Values estimated by a neural network for materials that may not exist:

Ag4Ni3Nb2O10 [C2/m, monoclinic] was studied in ML-r2SCAN+U, where its formation energy per atom equals -1.53 eV per atom. Ba6RhPt [R-3, rhombohedral] was studied in ML-DFT-r2SCAN, where its Drude plasma frequency equals 1.98 eV.